Machine-learning estimates for real and hypothetical materials (not calculations).

At the ML-r²SCAN+rVV10 with HSE06 band edges level, a Se-on-Cd antisite defect in Cd₂MgSe₃ (P-1) (remark: further charges may be stable) shows a transition level above valence band (+1/0) of 0.7 eV. At the ML-r²SCAN+rVV10 level, bilayer PtCl₂O₆ (remark: this method failed a lab check) shows a work of separation of 0.32 J/m². According to ML-G₀W₀@HSE06 with spin-orbit coupling, sodium tetraselenide (I-42d) has a predicted band gap of 2.6 eV. At the ML-r²SCAN+rVV10 level, the (0001) facet of O₃PtZn (P-31c) shows an ionization energy of 6.4 eV. According to ML-r²SCAN+rVV10, the (0 1 0) facet of H₈N₄Na₂Zn (P-1) has a surface energy of 0.2 J/m2. According to ML-r²SCAN+rVV10, P₂Pt₂SeSi (Pca2₁) has a static dielectric constant of 20. According to ML-hybrid DFT (HSE06), the (2 0 -1) facet of AuCuO₅V (C2/m) (from the bulk band edges) has an ionization energy of 8.3 eV. According to ML-DFT (r2SCAN), BrDyO₃Se (Pnma) (calculated at 300 K) has an isotopically pure lattice thermal conductivity of 1.6 W/(m K). According to ML-r²SCAN, without spin-orbit coupling, over all directions, AgAsMn₂S₄ (I-42m) has a mean electron effective mass of 1.0 m_e. According to ML-r²SCAN+rVV10 with HSE06 band edges, the CoSb₃(110)/MgWO₄(010) heterojunction has a valence offset (film less substrate) of 3.9 eV. According to ML-DFT (r2SCAN), the (131) surface of Y3ZnN (Cmcm) has a surface energy of 1.2 J/m2. According to ML-r²SCAN+U, Cd₂CrO₄Rb (P2₁/m) (remark: without LO-TO splitting) has a highest zone-center phonon frequency of 654 cm-1. At the ML-r²SCAN+rVV10 level, melt-quenched amorphous La₁₈Si₄₁Te₂₇Se₁₄ (remark: a learned potential made the glass) shows a formation energy of -0.5 eV/atom. According to ML-r²SCAN+rVV10 with HSE06 band edges, monolayer HfSe2 on Ni(111) (remark: this method failed a lab check) has an electron barrier of 0.2 eV. According to ML-r²SCAN on a learned potential's paths, Scᵢ migration in BaO₂Sc₂ (I4₁/amd) (ion charge: 1, path: the easiest) has a migration barrier of 1.0 eV. According to ML-DFT (r2SCAN), the Sb–Ba exchange defect in BaNi₄Sb₂ (R-3m) (charge: 0) has an energy to exchange two nearby atoms of 3.3 eV. At the ML-DFT (r2SCAN) level, melt-quenched amorphous Ge₃₅S₂₅Y₄₀ (remark: a learned potential made the glass) shows a static dielectric constant of 20. According to ML-r²SCAN+rVV10 with HSE06 band edges, the HfSiS/monolayer Bi₂Te₃ junction (remark: this method failed a lab check) has an electron barrier of -0.3 eV. At the ML-r²SCAN on a learned potential's paths level, migration of the Cr vacancy in AuCr₆Ge₈K₂ (C2/m) (path: the easiest) shows a migration barrier of 1.5 eV. At the ML-r²SCAN+rVV10 with HSE06 band edges level, Fm-3m Pt(100) on Pnma BaCeO3(010) (remark: this method failed a lab check) shows an electron barrier of 1.9 eV. According to ML-RPBE, the (0 1 0) facet of HfN₅Y₅ (C2/m) has an adsorption energy of O by RPBE of -2.8 eV. At the ML-DFT (r2SCAN) level, amorphous Zr77B8Ta15 (remark: a learned potential made the glass) shows a formation energy of 0.1 eV/atom. At the ML-r²SCAN+rVV10 with HSE06 band edges level, a Mo₃Ga(111)/ε-GaSe(0001) stack (remark: this method failed a lab check) shows an electron barrier of 0.7 eV. At the ML-r²SCAN+rVV10 level, Cl₆CsMgMn (C2) shows a hole mass of 10 m_e. At the ML model of a dielectric-dependent hybrid with spin–orbit coupling level, the PbGe₀.₅Hf₀.₅O₃/LaAlO₃ heterojunction grown on BiAl₀.₇₅Ga₀.₂₅O₃(001) (remark: this method failed a lab check) shows an electron barrier from the first layer into the second of 1.5 eV. At the ML-r²SCAN+rVV10 level, amorphous Ir56Al18Ga14P12 oxide (remark: a learned potential made the glass) shows a density of 6.4 g/cm³. At the ML-DFT (r2SCAN) level, N₃PZr (C2/c) (calculated at 300 K) shows an isotopically pure lattice thermal conductivity of 9 W/(m K). At the ML-r²SCAN with hybrid band edges level, an a-BO₁.₂₉N₀.₁₄ gate dielectric on monolayer WSe₂ (remark: a learned potential made the glass; this method failed a lab check) shows an electron barrier of 2.7 eV. At the ML-hybrid DFT (HSE06) level, AlCdF₆Li (Fmm2) shows an electronic permittivity of 2.1. According to ML-hybrid DFT (HSE06), C18H12CrF6 (P-1) has a predicted band gap of 3.4 eV. At the ML-DFT (r2SCAN) level, the (211) surface of La5Al3 (I4/mcm) shows a work function of 3.0 eV. At the ML-DFT (r2SCAN) level, the (10-11) facet of Au₂FeNa₃Sn₃ (P-62m) shows a surface energy of 0.6 J/m2.